Estimates for ideal, clean interfaces

formula & functional & remark & work of separation W$_{sep}$ [J m⁻²] \\
\hline
Im-3m Cs(100) on C2/m Nb6C5(021) & ML-estimated r²SCAN+rVV10 & - & 0.95 \\
chromium(100) on titanium dioxide (100) [P4$_{2}$/mnm] & ML-estimated r²SCAN+rVV10 & this method failed a lab check: work of separation & 1.76 \\